According to an ML model of a dielectric-dependent hybrid with spin–orbit coupling, a KTaO3/Sr0.5Ba0.5TiO3 heterostructure, (001) orientation, at the in-plane lattice constant of K0.5Ag0.5TaO3 (remark: this method failed a lab check) has a hole barrier from KTaO3 into Ba0.5Sr0.5TiO3 of -0.44 eV.

According to an ML model of a dielectric-dependent hybrid with spin–orbit coupling, a KNbO3/LaLu0.25Sc0.75O3 heterostructure, (001) orientation, at the in-plane lattice constant of La0.5Y0.5Ga0.5Sc0.5O3 (remark: this method failed a lab check) has a hole barrier from KNbO3 into LaSc0.75Lu0.25O3 of -0.34 eV.

According to an ML model of a dielectric-dependent hybrid with spin–orbit coupling, β-Al1.25In0.25Ga0.5O3/β-Al0.5Ga1.5O3 on β-Al0.75Ga1.25O3(−201) (remark: this method failed a lab check) has a hole barrier from β-Al1.25In0.25Ga0.5O3 into β-Al0.5Ga1.5O3 of -0.02 eV.

According to an ML model of a dielectric-dependent hybrid with spin–orbit coupling, an Ag0.5Na0.5NbO3/CaTi0.25Zr0.75O3 heterostructure, (001) orientation, at the in-plane lattice constant of SrTiO3 (remark: this method failed a lab check) has a hole barrier from Na0.5Ag0.5NbO3 into CaZr0.75Ti0.25O3 of 1.08 eV.

At the ML model of a dielectric-dependent hybrid with spin–orbit coupling level, a KTaO3/LaScO3 heterostructure, (001) orientation, at the in-plane lattice constant of CaHfO3 (remark: this method failed a lab check) shows a hole barrier from KTaO3 into LaScO3 of -0.09 eV.

According to an ML model of a dielectric-dependent hybrid with spin–orbit coupling, a BaTi0.75Zr0.25O3/LaInO3 heterostructure, (001) orientation, at the in-plane lattice constant of Ba0.5Pb0.5HfO3 (remark: this method failed a lab check) has a hole barrier from BaZr0.25Ti0.75O3 into LaInO3 of 0.17 eV.

At the ML model of a dielectric-dependent hybrid with spin–orbit coupling level, a NaSbO3/Ca0.5Ba0.5TiO3 heterostructure, (001) orientation, at the in-plane lattice constant of SrTiO3 (remark: this method failed a lab check) shows a hole barrier from NaSbO3 into Ba0.5Ca0.5TiO3 of -1.09 eV.

At the ML model of a dielectric-dependent hybrid with spin–orbit coupling level, a SrSn0.25Zr0.75O3/PbSnO3 heterostructure, (001) orientation, at the in-plane lattice constant of CaSnO3 (remark: this method failed a lab check) shows a hole barrier from SrZr0.75Sn0.25O3 into PbSnO3 of -1.10 eV.

According to an ML model of a dielectric-dependent hybrid with spin–orbit coupling, a SrTi0.5Zr0.5O3/LaLu0.25Al0.75O3 heterostructure, (001) orientation, at the in-plane lattice constant of KNb0.25Sb0.75O3 (remark: this method failed a lab check) has a hole barrier from SrZr0.5Ti0.5O3 into LaAl0.75Lu0.25O3 of -0.42 eV.

At the ML model of a dielectric-dependent hybrid with spin–orbit coupling level, a β-AlGa0.5In0.5O3/β-Al0.5In0.25Ga1.25O3 heterostructure, (001) orientation, at the in-plane lattice constant of β-Al0.25In0.25Ga1.5O3 (remark: this method failed a lab check) shows a hole barrier from β-AlIn0.5Ga0.5O3 into β-Al0.5In0.25Ga1.25O3 of -0.09 eV.

According to an ML model of a dielectric-dependent hybrid with spin–orbit coupling, LaGaO3/NaTa0.5Sb0.5O3 on SrZr0.25Ti0.75O3(001) (remark: this method failed a lab check) has a hole barrier from LaGaO3 into NaTa0.5Sb0.5O3 of 0.40 eV.

At the ML model of a dielectric-dependent hybrid with spin–orbit coupling level, an AgNbO3/KSb0.25Ta0.75O3 heterostructure, (001) orientation, at the in-plane lattice constant of PbTiO3 (remark: this method failed a lab check) shows a hole barrier from AgNbO3 into KTa0.75Sb0.25O3 of 1.17 eV.

According to an ML model of a dielectric-dependent hybrid with spin–orbit coupling, a β-Al0.25In0.5Ga1.25O3/β-Ga2O3 heterostructure, (010) orientation, at the in-plane lattice constant of β-Al1.25In0.25Ga0.5O3 (remark: this method failed a lab check) has a hole barrier from β-Al0.25In0.5Ga1.25O3 into β-Ga2O3 of 0.20 eV.

According to an ML model of a dielectric-dependent hybrid with spin–orbit coupling, NaTaO3/La0.5Bi0.5ScO3 on KTaO3(001) (remark: this method failed a lab check) has a hole barrier from NaTaO3 into La0.5Bi0.5ScO3 of -0.88 eV.

At the ML model of a dielectric-dependent hybrid with spin–orbit coupling level, Ba0.5Sr0.5TiO3/LaAlO3 on LaAlO3(001) (remark: this method failed a lab check) shows a hole barrier from Ba0.5Sr0.5TiO3 into LaAlO3 of 0.38 eV.

At the ML model of a dielectric-dependent hybrid with spin–orbit coupling level, KTaO3/Sr0.5Ca0.5Sn0.25Ti0.75O3 on KNbO3(001) (remark: this method failed a lab check) shows a hole barrier from KTaO3 into Sr0.5Ca0.5Sn0.25Ti0.75O3 of -0.09 eV.